Estimated by a model fitted to DFT

When I-42m Cu2ZnGeS4(001) on P63mc GaN(10-10) is calculated with surrogate r2SCAN+rVV10, the ideal work of separation (W_sep) is 0.9 J/m².
When CaCN₂(01-12) [R-3m] on a Rb₂PtC₂(11-20) [P-3m1] substrate is calculated with surrogate r2SCAN+rVV10, the ideal work of separation (W_sep) is 0.5 J/m².
We ran surrogate r2SCAN+rVV10 on TlCl(110) [Pm-3m] on a LiF(100) [Fm-3m] substrate and found that its ideal work of separation (W_sep) is 0.3 J/m².
We ran surrogate r2SCAN+rVV10 on Fd-3m LuIr2(111) on P63/mmc Co(0001) and found that its ideal work of separation (W_sep) is 3.8 J/m².
We ran surrogate r2SCAN+rVV10 on Fe₃Al(100) [Fm-3m] on a NiGe(001) [Pnma] substrate and found that its ideal work of separation (W_sep) is 3.6 J/m².
We ran surrogate r2SCAN+rVV10 on PtSb(10-11) [P6₃/mmc] on a Co(111) [Fm-3m] substrate and found that its ideal work of separation (W_sep) is 2.9 J/m².
We ran surrogate r2SCAN+rVV10 on Ti₃InN(111) [Pm-3m] on a K₃Bi(0001) [P6₃/mmc] substrate (remark: this method failed a lab check: work of separation) and found that its ideal work of separation (W_sep) is 0.9 J/m².
When TaP(001) [I4₁md] on a NiS(10-11) [R3m] substrate is calculated with surrogate r2SCAN+rVV10, the ideal work of separation (W_sep) is 3.3 J/m².
We ran surrogate r2SCAN+rVV10 on R-3m SrCeN2(10-14) on R-3m Sr3P2O8(01-12) and found that its ideal work of separation (W_sep) is 1.1 J/m².
When Pm-3n Mo3Ga(110) on P6/mmm YCu5(10-10) is calculated with surrogate r2SCAN+rVV10, the ideal work of separation (W_sep) is 3.7 J/m².
We ran surrogate r2SCAN+rVV10 on YSi₂(001) [I4₁/amd] on a ZrIr₃(100) [Pm-3m] substrate and found that its ideal work of separation (W_sep) is 6.8 J/m².
We ran surrogate r2SCAN+rVV10 on YMg(110) [Pm-3m] on a MnPt(101) [P4/mmm] substrate and found that its ideal work of separation (W_sep) is 3 J/m².
When P-43m Cu3NbSe4(100) on P21/c NdS2(010) is calculated with surrogate r2SCAN+rVV10, the ideal work of separation (W_sep) is 1 J/m².
When Nb(110) [Im-3m] on a TaVO₅(010) [Pnma] substrate is calculated with surrogate r2SCAN+rVV10 (remark: this method failed a lab check: work of separation), the ideal work of separation (W_sep) is 2.3 J/m².
When Pt₂B(0001) [P6₃/mmc] on a Bi₂O₂Se(103) [I4/mmm] substrate is calculated with surrogate r2SCAN+rVV10 (remark: this method failed a lab check: work of separation), the ideal work of separation (W_sep) is 1.5 J/m².
When PdTe(0001) [P6₃/mmc] on a Ti₂Se(100) [Pnnm] substrate is calculated with surrogate r2SCAN+rVV10, the ideal work of separation (W_sep) is 3.3 J/m².
We ran surrogate r2SCAN+rVV10 on orthorhombic perovskite-type LaGaO₃(010) covered by La(001) (remark: this method failed a lab check: a work of adhesion's change between two substrates) and found that its separation work is 3.5 J/m².
We ran surrogate r2SCAN+rVV10 on IrO₂(110) [P4₂/mnm] on a PdSb₂(100) [Pa-3] substrate and found that its ideal work of separation (W_sep) is 2.1 J/m².
We ran surrogate r2SCAN+rVV10 on Ti₅Se₄(110) [I4/m] on a GeO₂(101) [P4₂/mnm] substrate (remark: this method failed a lab check: work of separation) and found that its ideal work of separation (W_sep) is 1.6 J/m².
When Pm-3m ScRh3(110) on Fddd BaAu2P4(001) is calculated with surrogate r2SCAN+rVV10 (remark: this method failed a lab check: work of separation), the ideal work of separation (W_sep) is 3.7 J/m².
We ran surrogate r2SCAN+rVV10 on RuAl(100) [Pm-3m] on an AlAs(110) [F-43m] substrate (remark: this method failed a lab check: work of separation) and found that its ideal work of separation (W_sep) is 4 J/m².
When PrH₂(110) [Fm-3m] on a Cs₂Se₃(010) [Cmc2₁] substrate is calculated with surrogate r2SCAN+rVV10 (remark: this method failed a lab check: work of separation), the ideal work of separation (W_sep) is 0.9 J/m².
When Cmcm YSi(111) on Fd-3m HfMo2(110) is calculated with surrogate r2SCAN+rVV10, the ideal work of separation (W_sep) is 3.2 J/m².
When I4/mcm W2B(101) on P-3m1 Ni2In3(0001) is calculated with surrogate r2SCAN+rVV10, the ideal work of separation (W_sep) is 3 J/m².
We ran surrogate r2SCAN+rVV10 on Mg(0001) [P6₃/mmc] on an InGaP₂(100) [P-4m2] [zincblende (110)] substrate (remark: this method failed a lab check: work of separation) and found that its ideal work of separation (W_sep) is 1.2 J/m².
When P63/mmc SrAgP(0001) on Fm-3m GeTe(111) is calculated with surrogate r2SCAN+rVV10, the ideal work of separation (W_sep) is 1.5 J/m².
We ran surrogate r2SCAN+rVV10 on Pt₆Si₅(001) [P2₁/m] on a NbB₂(0001) [P6/mmm] substrate and found that its ideal work of separation (W_sep) is 4.8 J/m².
When Pt(110) [Fm-3m] on a PbI₂(0001) [P6₃mc] substrate is calculated with surrogate r2SCAN+rVV10 (remark: this method failed a lab check: work of separation), the ideal work of separation (W_sep) is 0.8 J/m².
When LaZn₅(11-21) [P6/mmm] on an IrO₂(100) [P4₂/mnm] substrate is calculated with surrogate r2SCAN+rVV10, the ideal work of separation (W_sep) is 3.6 J/m².
When TaRu(110) [P4/mmm] on a NiGe(011) [Pnma] substrate is calculated with surrogate r2SCAN+rVV10, the ideal work of separation (W_sep) is 3.7 J/m².
When Cmc21 MoP2(111) on Im-3m Ta(110) is calculated with surrogate r2SCAN+rVV10, the ideal work of separation (W_sep) is 4.5 J/m².
When SrMoO₄(001) [I4₁/a] on a Bi₂GeO₅(100) [Cmc2₁] substrate is calculated with surrogate r2SCAN+rVV10, the ideal work of separation (W_sep) is 1.1 J/m².